Estimates for ideal, clean interfaces

Within estimated r²SCAN+rVV10, the MgGa2O4 (001) (spinel structure)–Zr (0001) interface (remark: this method failed a lab check: a work of adhesion's change between two substrates) is found to have a work of separation of 2.37 J/m².
a film of F-43m CdS (100) on P4/nmm AgLaOS (001) was studied in estimated r²SCAN+rVV10, where its work of separation equals 1.37 J/m².
a film of Cmcm VB (010) on Pnma SrCO3 (001) was studied in estimated r²SCAN+rVV10 (remark: this method failed a lab check: work of separation), where its work of separation equals 1.57 J/m².
Within estimated r²SCAN+rVV10, a film of P21/m HfTe3 (001) on I4/m Nb5Te4 (110) is found to have a work of separation of 0.41 J/m².
a film of P-6m2 ZrTe (10-10) on Pnma LaCrO3 (001) was studied in estimated r²SCAN+rVV10 (remark: this method failed a lab check: work of separation), where its work of separation equals 0.67 J/m².
Within estimated r²SCAN+rVV10, a film of P42/nmc ZrO2 (101) on R-3 SbI3 (0001) is found to have a work of separation of 0.41 J/m².
Within estimated r²SCAN+rVV10, a film of F-43m TiCoSb (110) on P21/c La2SiO5 (10-1) is found to have a work of separation of 1.48 J/m².
a film of P21/m ZrTe3 (001) on F-43m CdTe (110) was studied in estimated r²SCAN+rVV10 (remark: this method failed a lab check: work of separation), where its work of separation equals 0.21 J/m².
Within estimated r²SCAN+rVV10, Pnnm RuAs2(010) on P63mc BeO(10-10) is found to have a work of separation of 0.4 J/m².
a film of P6322 Ni3N (0001) on P63/m Ca5P3O12F (0001) was studied in estimated r²SCAN+rVV10 (remark: this method failed a lab check: work of separation), where its work of separation equals 0.69 J/m².
Within estimated r²SCAN+rVV10, Fm-3m ScS(100) on P-3m1 Er2O2Se(01-11) (remark: this method failed a lab check: work of separation) is found to have a work of separation of 1.32 J/m².
Within estimated r²SCAN+rVV10, a film of P63/mmc MnBi (10-10) on Pm-3m Sr3SnO (110) is found to have a work of separation of 0.9 J/m².
Within estimated r²SCAN+rVV10, a film of P63/mmc Os (0001) on P63/mmc NiAs (10-11) is found to have a work of separation of 3.4 J/m².
a film of Im-3m Mo (100) on P42/nmc HfO2 (100) was studied in estimated r²SCAN+rVV10 (remark: this method failed a lab check: work of separation), where its work of separation equals 2.03 J/m².
Pbcn Mo2C(010) on Pnma Ir2Si(100) was studied in estimated r²SCAN+rVV10, where its work of separation equals 5.17 J/m².
a film of P63/mmc Os (0001) on Cmcm InPO4 (010) was studied in estimated r²SCAN+rVV10 (remark: this method failed a lab check: work of separation), where its work of separation equals 1.24 J/m².